ML-HSE06 + SOC gives CdS₀.₅₆₂₅Se₀.₄₃₇₅/Zn₀.₆₂₅Cd₀.₃₇₅Se, strained to InP (001) (remark: this method failed a lab check) a VBO (first layer relative to the second layer) of -0.26 eV.
ML-r²SCAN+rVV10 with HSE06 band edges predicts that monolayer Bi₂Se₃ in contact with Y(101̄0) (remark: this method failed a lab check) has an n-type SBH of -0.50 eV.
ML-HSE gives glassy silicon aluminum lanthanum oxide (Al/(Si+Al+La) = 0.29, La/(Si+Al+La) = 0.26) (remark: a learned potential made the glass) a predicted bandgap energy with band tails included of 5.66 eV.
ML-r²SCAN+rVV10 with HSE06 band edges gives I4₁/amd Sn(101) on a Fm3̄m MgO(100) substrate, fit 2 (remark: this method failed a lab check) an n-type SBH of 4.06 eV.